Estimates for ideal, clean interfaces

{"compound": "TaSb2(001) on top of MoP(0001)", "method": "estimated r2SCAN+rVV10", "interface separation energy [J m-2]": 4.22}
{"compound": "W2C(101) on top of PdGe(011)", "method": "estimated r2SCAN+rVV10", "interface separation energy [J m-2]": 3.76}
{"compound": "P-3m1 Co2AlSi2(01-11) on R-3m NaLuS2(10-14)", "method": "estimated r2SCAN+rVV10", "remark": "this method failed a lab check: work of separation", "interface separation energy [J m-2]": 0.83}
{"compound": "BaNbO3(100) on top of AlB2(0001)", "method": "estimated r2SCAN+rVV10", "interface separation energy [J m-2]": 2.39}
{"compound": "TaS2(0001) on top of Th(100)", "method": "estimated r2SCAN+rVV10", "interface separation energy [J m-2]": 2.46}
{"compound": "Mo2B(101) on top of CuGaSe2(101)", "method": "estimated r2SCAN+rVV10", "remark": "this method failed a lab check: work of separation", "interface separation energy [J m-2]": 2.37}
{"compound": "Th3N4(01-15) on top of Gd3BiO3(20-1)", "method": "estimated r2SCAN+rVV10", "interface separation energy [J m-2]": 1.89}
{"compound": "Ca3SnO(110) on top of BiNbO4(110)", "method": "estimated r2SCAN+rVV10", "interface separation energy [J m-2]": 1.37}
{"compound": "InP(111)B on top of BaF2(111)", "method": "estimated r2SCAN+rVV10", "interface separation energy [J m-2]": 0.4}
{"compound": "Au(111) on top of LiB3O5(100)", "method": "estimated r2SCAN+rVV10", "remark": "this method failed a lab check: work of separation", "interface separation energy [J m-2]": 0.55}
{"compound": "FePt(101) on top of ZnWO4(110)", "method": "estimated r2SCAN+rVV10", "remark": "this method failed a lab check: work of separation", "interface separation energy [J m-2]": 1.17}
{"compound": "C2/m CuAl(001) on F-43m AlAs(100)", "method": "estimated r2SCAN+rVV10", "remark": "this method failed a lab check: work of separation", "interface separation energy [J m-2]": 1.8}
{"compound": "Pd4S(100) on top of TiS3(001)", "method": "estimated r2SCAN+rVV10", "remark": "this method failed a lab check: work of separation", "interface separation energy [J m-2]": 1.31}
{"compound": "Fe(110) on a molybdenum disilicide-structured MoSi2(101) substrate", "method": "estimated r2SCAN+rVV10", "remark": "this method has passed no lab check, and failed one on pairs that react", "work of interfacial separation per unit area [J m-2]": 4.13}
{"compound": "ScSb(100) on top of PdS(001)", "method": "estimated r2SCAN+rVV10", "remark": "this method failed a lab check: work of separation", "interface separation energy [J m-2]": 1.67}
{"compound": "P4/mmm NbIr(110) on Pm-3m ZrRh3(110)", "method": "estimated r2SCAN+rVV10", "interface separation energy [J m-2]": 5.15}
{"compound": "Im-3m K(100) on Pm-3n V3Si(100)", "method": "estimated r2SCAN+rVV10", "interface separation energy [J m-2]": 0.91}
{"compound": "Pn-3m SiC2N4(110) on Cmce KO(110)", "method": "estimated r2SCAN+rVV10", "interface separation energy [J m-2]": 0.6}
{"compound": "tetragonal GeO2(100) on top of rhombohedral MoS2(0001)", "method": "estimated r2SCAN+rVV10", "interface separation energy [J m-2]": 0.32}
{"compound": "Ti3Ge(101) on top of ferroelectric orthorhombic HfO2(210)", "method": "estimated r2SCAN+rVV10", "remark": "this method failed a lab check: work of separation", "interface separation energy [J m-2]": 2.22}
{"compound": "F-43m CuBr(100) on F-43m GaAs(100)", "method": "estimated r2SCAN+rVV10", "interface separation energy [J m-2]": 1.53}
{"compound": "TaAs2(20-1) on top of Ti5Si4(101)", "method": "estimated r2SCAN+rVV10", "interface separation energy [J m-2]": 2.71}
{"compound": "Nb3Au(100) on top of KF(100)", "method": "estimated r2SCAN+rVV10", "remark": "this method failed a lab check: work of separation", "interface separation energy [J m-2]": 0.94}
{"compound": "LaS(100) on top of Mo3Si(110)", "method": "estimated r2SCAN+rVV10", "interface separation energy [J m-2]": 2.53}